Machine-learning estimates, not calculations

{"compound": "I41/amd Sn(101) on Fd-3m C(111)", "method": "estimated r2SCAN+rVV10", "remark": "this method failed a lab check: work of separation", "work of separation [J/m²]": 3.31}
{"compound": "orthorhombic perovskite SrRuO3(010)/cubic ZnS(100)", "method": "estimated r2SCAN+rVV10", "remark": "this method failed a lab check: work of separation", "work of separation [J/m²]": 1.62}